Crystal  Symmetry  System  Functional  Remark  Result
Ru8Te13S3  P21/c  -  ML-r2SCAN+rVV10  -  electron effective mass m* 0.72 mₑ
ML MoSe2 on a NiTe2 electrode  -  -  ML-r2SCAN+rVV10 with HSE06 band edges  this method failed a lab check  φBn 0.80 eV
La2NiGa  P21/m  (001) surface  ML-r²SCAN  -  work function 2.32 eV
La2Zr2O7  P-1  -  ML-r²SCAN  -  static dielectric constant 19.3
junction between KNb0.5Sb0.5O3 and PbZr0.5Ti0.5O3 on a (001) BaSnO3 substrate  -  -  an ML model of a dielectric-dependent hybrid with spin–orbit coupling  this method failed a lab check  VBM of the first layer relative to the second layer -0.98 eV
amorphous HfO2-ZrO2-Ta2O5 (molar ratio 52.6:33.1:14.3)  -  -  ML-r2SCAN+rVV10  a learned potential made the glass  gravimetric density 7.99 g cm⁻³
Fm-3m Au(111) on I4/mcm CsScSe2(110)  -  -  ML-r2SCAN+rVV10 with HSE06 band edges  this method failed a lab check  φBn 1.85 eV
VGe2 on InAlAs2(001)  -  -  ML-r2SCAN with HSE06 band edges  this method failed a lab check  φBn 0.56 eV